intermetallic TmAgSn [P6<sub>3</sub>mc, hexagonal] by ML-DFT (PBEsol) => phonon-limited resistivity at 300 K 26 μΩ cm
barium nickel phosphide BaNi<sub>3</sub>P [P4/nmm, tetragonal] by ML-r2SCAN meta-GGA => phonon-limited resistivity at 300 K 76 μΩ cm
Mn<sub>4</sub>AsP<sub>3</sub> [Pm, monoclinic] by ML-PBEsol+SOC => phonon-limited resistivity at 300 K 83 μΩ cm
Mn<sub>4</sub>Pr<sub>6</sub>SiC<sub>6</sub> [P6<sub>3</sub>mc, hexagonal] by ML-r2SCAN meta-GGA => phonon-limited resistivity at 300 K 196 μΩ cm
Ti<sub>2</sub>Zr<sub>4</sub>AsC<sub>2</sub> [C2/m, monoclinic] by ML-PBEsol+SOC => phonon-limited resistivity at 300 K 57 μΩ cm
intermetallic Cu<sub>2</sub>ScAl [Imma, orthorhombic] by ML-r2SCAN meta-GGA => phonon-limited resistivity at 300 K 18 μΩ cm
intermetallic FeRh<sub>6</sub>Pt [C2, monoclinic] by ML-DFT (PBEsol) => phonon-limited resistivity at 300 K 30 μΩ cm
OIrPdAl [I4/mmm, tetragonal] by ML-r2SCAN meta-GGA => phonon-limited resistivity at 300 K 14 μΩ cm
Fe<sub>25</sub>Nb<sub>21</sub>LaSi<sub>2</sub>B<sub>7</sub> [Fd-3m, cubic] by ML-r2SCAN meta-GGA => phonon-limited resistivity at 300 K 128 μΩ cm
intermetallic ZrV<sub>3</sub>Os<sub>4</sub> [Pmm2, orthorhombic] by ML-r2SCAN meta-GGA => phonon-limited resistivity at 300 K 48 μΩ cm
intermetallic Ca<sub>2</sub>Rh<sub>6</sub>Al [Fm-3m, cubic] by ML-r2SCAN meta-GGA => phonon-limited resistivity at 300 K 28 μΩ cm
intermetallic Mn<sub>2</sub>Pt [F-43m, cubic] by ML-DFT (PBEsol) => phonon-limited resistivity at 300 K 47 μΩ cm
Er<sub>8</sub>Ge<sub>8</sub>Pd<sub>7</sub>Pt [P-62m, hexagonal] by ML-r2SCAN meta-GGA => phonon-limited resistivity at 300 K 54 μΩ cm
intermetallic AcIn<sub>2</sub> [P6<sub>3</sub>/mmc, hexagonal] by ML-r2SCAN meta-GGA => phonon-limited resistivity at 300 K 48 μΩ cm
calcium iridium silicide CaIrSi<sub>3</sub> [I4mm, tetragonal] by ML-r2SCAN meta-GGA => phonon-limited resistivity at 300 K 31 μΩ cm
intermetallic ScCa<sub>2</sub>Rh [Fm-3m, cubic] by ML-r2SCAN meta-GGA => phonon-limited resistivity at 300 K 36 μΩ cm